A fitted model's guesses for real and hypothetical materials (not simulated directly):

Ca₂Sn(100) grown on LaRhO₃(001)
functional: ML-r²SCAN+rVV10
remark: this method failed a lab check
work of separation W_sep: 2.54 J m⁻²

In–Sb–Te–S glass (11 at.% In, 10 at.% Sb, 38 at.% Te and 41 at.% S)
functional: ML-r²SCAN+rVV10
remark: a learned potential made the glass
gravimetric density: 4.80 g/cc

non-crystalline Ga–Ge (86 at.% Ga and 14 at.% Ge)
functional: ML-r²SCAN+D3
remark: a learned potential made the glass
predicted electronic gap not counting tail states: 1.72 eV

DyAuSb₂ (P4/nmm)
functional: ML-DFT-r2SCAN
plasma frequency: 4.86 eV

Al-Si-O-N glass (cation ratio Al:Si = 50:50, N/(N+O) = 0.35)
functional: an ML model of a learned potential
specific mass: 2.80 g/cc

Ba2NiCuZr6 (R-3m)
functional: ML-DFT-r2SCAN
predicted VBM–CBM gap: 0.00 eV

La₄W₃Rh₃Si₂(10-13) surface (P-6m2)
functional: ML-DFT-r2SCAN
surface energy: 1.44 J m⁻²

silicon tin boron oxide glass (Sn/(Si+Sn+B) = 0.17, B/(Si+Sn+B) = 0.07)
functional: ML-DFT-r2SCAN
remark: a learned potential made the glass
εs: 4.86

SrUGe2P2S11 (P42/mbc)
functional: ML-DFT-HSE06
predicted VBM–CBM gap: 2.62 eV

Bi(0001)/Pt-terminated delafossite-structured PtCoO₂(0001) stack
functional: ML-r²SCAN+rVV10
remark: this method failed a lab check
work of separation W_sep: 2.80 J m⁻²

BaBi₂Se₄(130) surface (Cmcm)
functional: ML-r²SCAN+rVV10
surface energy: 0.44 J m⁻²

AsP₂O₇ (P-1)
functional: ML-r²SCAN+U
ΔEf: -2.02 eV per atom

Ba₃CaIn₃SiAu₃ (Cmmm)
functional: ML-DFT-r2SCAN
plasma frequency: 2.95 eV

Co₂VGe (Fm-3m)
functional: ML-DFT-r2SCAN
plasma frequency: 3.18 eV

Sc8Ti9PtTe36 (R-3m), (0001) surface
functional: ML-DFT-r2SCAN
surface energy: 0.05 J m⁻²

Co₂MgSn (Fm-3m)
functional: ML-DFT-r2SCAN
plasma frequency: 3.64 eV

C₆H₆Li₂O₆ (C2/m)
functional: ML-r²SCAN and r²SCAN+rVV10
ε_inf: 2.69

P-3m1 CaMg2Bi2(0001) on F-43m ZnSe(110)
functional: ML-r²SCAN+rVV10 with HSE06 band edges
valence-band offset (CaMg₂Bi₂ minus ZnSe): 1.85 eV

Y₃MnC₃ (Cmcm), paired C-on-Y and Y-on-C antisites, charge: 0
functional: ML-DFT-r2SCAN
ΔE for site exchange of a nearby atom pair: 7.66 eV

Ti(0001) grown on Cr₃C₂(001)
functional: ML-r²SCAN+rVV10
remark: this method failed a lab check
work of separation W_sep: 5.48 J m⁻²

AlGaN₂(000-1) contacted by Ca
functional: ML-DFT-r2SCAN
γ_int: -0.05 J m⁻²

Ni₆GeO₈ (Fm-3m)
functional: ML-r²SCAN+U
bulk modulus B: 188 GPa

LaUMoO₆ (P-31c)
functional: ML-r²SCAN+U and HSE06
ε_inf: 4.70

Na5La4Ge4O16F (I-4)
functional: ML-DFT-r2SCAN
r2SCAN-BTE orientationally averaged lattice thermal conductivity at room temperature in the isotopically pure limit: 1.12 W/mK

Ra(O2)3 (C2/c), neutral Ra vacancy, Ra-rich
functional: ML-DFT-r2SCAN
formation energy: 7.02 eV

Ba₂Pt₄ZnGe₃ (P-4m2)
functional: ML-DFT-r2SCAN
bulk modulus B: 97 GPa

Hf₅Nb₆AlGa₂Ru₆ (P2₁/m), neutral vacancy on the Hf sublattice (V_Hf), Hf-rich
functional: ML-DFT-r2SCAN
formation energy: 2.98 eV

Ir(111)/B-terminated CuAl2-structured Ta₂B(001) stack
functional: ML-r²SCAN+rVV10
remark: this method failed a lab check
work of separation W_sep: 5.40 J m⁻²

Y3MgNi2Rh3 (I4mm)
functional: ML-DFT-r2SCAN
shear modulus: 39.7 GPa

Sr₆YCo(AlO₃)₆ (R-3), paired Sr-on-Y and Y-on-Sr antisites, charge: 0
functional: ML-DFT-r2SCAN
ΔE for site exchange of a nearby atom pair: 1.17 eV

MnPd₇Te₂(103) surface (I4/mmm)
functional: ML-DFT-r2SCAN
surface energy: 0.99 J m⁻²

Rb₃Ge₂Cl₇ (I4/mmm)
functional: ML-r²SCAN+rVV10
electron effective mass: 0.30 m₀